Machine-learning estimates, not calculations

[surrogate r2SCAN+rVV10] Pt3Sn(111)/ζ-Fe2N-structured W2C(101) interface (remark: this method has passed no lab check, and failed one on pairs that react): work of separation = 3.7 J/m²
[surrogate r2SCAN+rVV10] P-4m2 HgCdTe2(100) [zincblende (110)] on P-3m1 Sm2O2Se(01-11): work of separation = 0.3 J/m²
[surrogate r2SCAN+rVV10] NiS(02-21)/V3Ge(110): work of separation = 4.4 J/m²
[surrogate r2SCAN+rVV10] Ti5Al2C3(0001)/zinc-blende BN(111)B (remark: this method failed a lab check: work of separation): work of separation = 4.1 J/m²
[surrogate r2SCAN+rVV10] TiSi2(111) [Fddd]/NiS(02-21): work of separation = 2.1 J/m²
[surrogate r2SCAN+rVV10] SrHg(111)/Ni(100): work of separation = 2.5 J/m²
[surrogate r2SCAN+rVV10] Os(0001)/orthorhombic perovskite-structured LaInO3(100) interface (remark: this method failed a lab check: a work of adhesion's change between two substrates): work of separation = 2 J/m²
[surrogate r2SCAN+rVV10] Ru5Si3(010)/Sr2PdO3(001) (remark: this method failed a lab check: work of separation): work of separation = 1.8 J/m²